Estimates, from a fitted model

For each compound: ML-estimated second-order elastic constant C12 [GPa]; ML-estimated enthalpy of formation [eV atom⁻¹]
NaInAg3I4Br3: 13.4, -0.72
VIrPd2: 169, -0.24
Tb2Pt2O7: 151, -2.23
Sm4MgSi: 32.9, -0.39
PbMg0.1Nb0.9O3: 72, -2.29
CGe: 114, 0.12
Cl3CsZn: 9.0, -1.88
Y0.2Zr0.8O1.909: 111, -3.81
CdRhF3: 80, -1.77
Dy0.2Ho0.8VO4: 52, -3.18
S0.92Se0.08F6: 2.78, -1.82
Zr0.98Gd0.02: 66, -0.07
Rb3N [P6/mmm]: 8.0, 0.10
Al6Co3P8S32: 16.7, -0.68
Sc2GeBr2: 28.2, -1.56
HS: 5.7, -0.12
Sb7Cr3: 39.3, -0.07
LaAg0.95In0.05: 44.1, -0.27
Ba3NiS9Ta2 [Pm-3m]: 36.2, -1.64
TlInO2: 68, -1.37
Pt1.4592Ni1.5808Al0.88Ta0.08: 172, -0.61
Cr0.5V0.5: 115, -0.06
Tb2Ti5H2O14: 111, -3.17
InV3: 89, -0.06